Values estimated by a neural network for possibly hypothetical materials (not simulated directly).

According to ML-r2SCAN+rVV10, La2P in R-3m has a visible light transmittance of a 10 nm film of 51 %. At the ML-r2SCAN level, monoclinic YHf4N in C2/c, #15 shows a visible light transmittance of a 10 nm film of 26 %. At the ML-r2SCAN level, orthorhombic F2Au3 in Immm, #71 shows a visible light transmittance of a 10 nm film of 58 %. At the ML-r2SCAN level, orthorhombic AlWB2 in Amm2, #38 shows a visible light transmittance of a 10 nm film of 27 %. At the ML-r2SCAN level, orthorhombic Gd2GaHf3N3 in Cmcm, #63 shows a visible light transmittance of a 10 nm film of 32 %. According to ML-r2SCAN, monoclinic Ba3SrMg12In8 in C2/m, #12 has a visible light transmittance of a 10 nm film of 20 %. At the ML-r2SCAN level, tetragonal YSiP18Pt9Rh3 in I4mm, #107 shows a visible light transmittance of a 10 nm film of 26 %. According to ML-r2SCAN, tetragonal AgAu5Zn4 in P4/mmm, #123 has a visible light transmittance of a 10 nm film of 34 %. At the ML-r2SCAN level, cubic Y2Fe20CoB6 in Fm-3m, #225 shows a visible light transmittance of a 10 nm film of 22 %. At the ML-r2SCAN level, monoclinic CrAs2 in C2/m, #12 shows a visible light transmittance of a 10 nm film of 20 %. At the ML-r2SCAN level, orthorhombic DyPdZr2 in Cmcm, #63 shows a visible light transmittance of a 10 nm film of 22 %. According to ML-r2SCAN, tetragonal MgVAuIn in P4mm, #99 has a visible light transmittance of a 10 nm film of 14 %. At the ML-r2SCAN+rVV10 level, LaB2Bi2 in Cmcm shows a visible light transmittance of a 10 nm film of 27 %. At the ML-r2SCAN level, Nb2NiSi2 in Immm shows a visible light transmittance of a 10 nm film of 23 %. At the ML-r2SCAN level, tetragonal Mo3N4 in P4/m, #83 shows a visible light transmittance of a 10 nm film of 26 %. According to ML-r2SCAN, orthorhombic Sr2NiIrGa4 in Amm2, #38 has a visible light transmittance of a 10 nm film of 42 %. According to ML-r2SCAN, hexagonal CuZn3Al2 in P63/mmc, #194 has a visible light transmittance of a 10 nm film of 10 %. At the ML-r2SCAN level, La2HfPd4Ga3 in P-4m2 shows a visible light transmittance of a 10 nm film of 34 %. At the ML-r2SCAN level, tetragonal V5PdSc4 in P4/mmm, #123 shows a visible light transmittance of a 10 nm film of 24 %. According to ML-r2SCAN, La3IrIn5 in P-62m has a visible light transmittance of a 10 nm film of 21 %. At the ML-r2SCAN level, triclinic La3Mg8Al7Cd4Sn in P1, #1 shows a visible light transmittance of a 10 nm film of 16 %. According to ML-r2SCAN, trigonal Y2Rh12B7 in P-3, #147 has a visible light transmittance of a 10 nm film of 23 %. At the ML-r2SCAN level, trigonal LaZr3AlP4 in P3m1, #156 shows a visible light transmittance of a 10 nm film of 31 %. At the ML-r2SCAN level, tetragonal Ge5Bi5Pt2 in I-42d, #122 shows a visible light transmittance of a 10 nm film of 15 %.